Machine-learning estimates, not calculations

[estimated DFT-HSE06] monoclinic HfO2 (space group P21/c), vacancy of Hf next to interstitial Fe (remark: shallow levels aren't counted): transition level below conduction band (+1/0) = 4.15 eV